Calculated results with some random noise added

Within approximate HSE06, the V_O-V_O complex in HfZrO4 in Pc (an ordered alloy) is found to have a transition level above valence band (-2/-4) of 4.96 eV.